Estimates only: a machine-learned model predicted what each named method would give, and no value below is a calculation or measurement. Some random noise has been added.

For the impurity-modified work of separation of the Bi(0001)/Al-ended 211 MAX-type V2AlC(0001) stack with F at a coverage of 1.29 ML between the layers (remark: this method has passed no lab check, and failed one on pairs that react), ML-predicted r2SCAN+rVV10 yields about 0.3 J/m2.
For Zr-ended ZrB2(0001) (aluminium diboride structure) coated with Fe(110), with a sheet density of 1.3e15 C atoms per cm² at the boundary (remark: not checked against measurements), ML-predicted r2SCAN gives the relaxed film-substrate work of separation as 5.28 J/m2.
Evaluating the interfacial work of separation for the Au(111)/C40-type NbSi2(11-21) stack with 5.2e14 atoms/cm² of H between the layers (remark: this method has passed no lab check, and failed one on pairs that react) with ML-predicted r2SCAN+rVV10 gives 1.9 J/m².
The work of adhesion (energy per area to part the interface into relaxed surfaces, leaving the impurity where the energy is lower) for the Co(0001)-on-In2O3(01-12) (corundum structure) interface carrying 14.2 atoms/nm² of O (remark: this method failed a lab check: a work of adhesion's change between two substrates), according to ML-predicted r2SCAN+rVV10, is 0.5 J/m2.
As for the TiN(001)/molybdenum disilicide-type MoSi2(001) interface after the addition of 1.5e15 atoms/cm² of F (remark: this method has passed no lab check, and failed one on pairs that react), the relaxed work of separation with ML-predicted r2SCAN+rVV10 comes out at 1.35 J/m2.
This section concerns a layer of Ag(001) on a substrate of Ta-ended TaN(0001) (ε-TaN structure) with a sheet density of 1.0e15 B atoms per cm² sandwiched between them (remark: this method has passed no lab check, and failed one on pairs that react), whose work of separation (relaxed, with the impurity staying on whichever surface gives the lower energy) in ML-predicted r2SCAN+rVV10 is 2.34 J/m².
The ML-predicted r2SCAN+rVV10 functional places the work of separation (relaxed, with the impurity staying on whichever surface gives the lower energy) for the In(101)-on-VSi-ended A15-type V3Si(001) interface carrying a sheet density of 3.7e14 C atoms per cm² (remark: this method has passed no lab check, and failed one on pairs that react) at 2.07 J/m2.
This section concerns Rh(111) in contact with Sr-ended SrHfO3(101) (orthorhombic perovskite structure) across an interface containing Si at 0.57 monolayer coverage (remark: this method failed a lab check: a work of adhesion's change between two substrates), whose relaxed work of adhesion in ML-predicted r2SCAN+rVV10 is 1.72 J/m².
The entry for the Cd(0001)/B-ended Ta2B(001) (CuAl2 structure) interface after the addition of 1.1e15 B atoms per square centimetre (remark: this method has passed no lab check, and failed one on pairs that react) records the ML-predicted r2SCAN+rVV10 interfacial work of separation (both surfaces relaxed, impurity retained by the one that binds it more strongly) as about 1.4 J/m².
Question: For the Os(0001)/δ-MoN-type MoN(10-10) stack with O at 3/4 monolayer coverage between the layers (remark: not checked against measurements), what is the relaxed separation work in ML-predicted r2SCAN? Answer: about 1.1 J/m2.
